ML-HSE06 predicts that the Na2Mn2S3 (110) surface (C2/c) (from the bulk band edges) has a valence band maximum below the vacuum level of 4.9 eV.

ML-r2SCAN+rVV10 with HSE06 band edges gives cubic GaAs(110) covered by monoclinic La2SiO5(010) a valence band lineup (La2SiO5 measured from GaAs) of -3.1 eV.

ML-r2SCAN+rVV10 gives ML MoSe2 on a TiS2 electrode an unrelaxed work of separation W_sep of 0.3 J/m2.

ML-r2SCAN+rVV10 predicts that the tetragonal PdHg(101)/rhombohedral CuInO2(01-12) interface (remark: this method failed a lab check) has an ideal work of separation (W_sep) of 1.1 J/m2.

ML-r2SCAN with hybrid band edges gives a-Si2La2O7 on GaN (remark: a learned potential made the glass; this method failed a lab check) a CBO (Si2La2O7 relative to GaN) of 2.8 eV.

ML-r2SCAN+rVV10 gives Tl2Sn2Te3 (C2/c) (remark: without LO-TO splitting) a maximum zone-center phonon frequency (no LO-TO splitting) of 146 1/cm.

ML-r2SCAN with hybrid band edges predicts that a-PTiN3 on GaN (remark: a learned potential made the glass; this method failed a lab check) has a CBO (PTiN3 relative to GaN) of 0.7 eV.

ML-r2SCAN+rVV10 with HSE06 band edges gives an orthorhombic Pd3B(001)/orthorhombic ScAlO3(100) stack (remark: this method failed a lab check) a barrier height Φ_Bn of 2.8 eV.

ML-r2SCAN+rVV10 gives non-crystalline Si–C–O–H (27 at.% Si, 59 at.% C, 4 at.% O and 10 at.% H, ρ = 2.250 g/cm³) (remark: a learned potential made the glass) an E of 162 GPa.

ML-r2SCAN+rVV10 with HSE06 band edges predicts that ML antimonene on a Pb(100) electrode (remark: this method failed a lab check) has a barrier height Φ_Bn of 0.7 eV.

ML-r²SCAN gives an amorphous SiO2/HfO2 stack with a layer of titanium oxide (remark: a learned potential made the glass; this method failed a lab check; the HfO2 is largely crystalline) a threshold voltage shift of -0.09 V.

ML-r2SCAN+rVV10 predicts that bilayer InBr3 (remark: this method failed a lab check) has a work of adhesion (W_ad) of 0.18 J/m2.

ML-r2SCAN+rVV10 with HSE06 band edges predicts that monolayer BiOBr on ZrTe2 (remark: this method failed a lab check) has a barrier height Φ_Bn of 0.1 eV.

ML-r²SCAN predicts that the crystalline Cu/a-ZrO2 interface (remark: a learned potential made the glass; this method failed a lab check) has an effective workfunction Φ_eff of 4.2 eV.

ML-r²SCAN predicts that SeInCrS4 (Imma) (remark: without LO-TO splitting) has a maximum zone-center phonon frequency (no LO-TO splitting) of 371 1/cm.

ML-r²SCAN gives the SiAsTe3 (0001) surface (R-3) a specific surface energy of 0.0 J/m2.

ML-r2SCAN and r2SCAN+rVV10 gives Cu2Al2Te3S (C2) an electronic contribution to the dielectric constant of 8.

an ML model of a dielectric-dependent hybrid + spin-orbit coupling gives the PbSnO3/NaTaO3 heterojunction, strained to NaTaS3 (001) (remark: this method failed a lab check) a valence band lineup (PbSnO3 measured from NaTaO3) of 1.0 eV.

ML-HSE06 + spin-orbit coupling predicts that the In0.125Ga0.875As0.1875Sb0.8125/In0.125Al0.875As0.375Sb0.625 heterojunction, strained to GaAs0.375P0.625 (001) (remark: this method failed a lab check) has a valence band lineup (In0.125Ga0.875As0.1875Sb0.8125 measured from In0.125Al0.875As0.375Sb0.625) of 0.6 eV.

ML-r2SCAN+rVV10 with HSE06 band edges predicts that ML BiOBr on a 1T-TaSe2 electrode (remark: this method failed a lab check) has a barrier height Φ_Bn of 0.2 eV.

ML-r²SCAN gives the SrSe (100) surface (Fm-3m) a valence band maximum below the vacuum level of 4.8 eV.

ML-r2SCAN, quasi-harmonic to first order gives Zn3Cu2Ni5Pd (Pm-3m) a r2SCAN-calculated average linear thermal expansivity at room temperature of 13 ppm/K.

ML-r2SCAN+rVV10 gives In2Ge2S3 (P3m1) a CBM effective mass of 0.3 m_e.

ML-r2SCAN+rVV10 predicts that the TiAl(101)/C(111) (diamond structure) interface (remark: this method failed a lab check) has a separation work of 2.1 J/m2.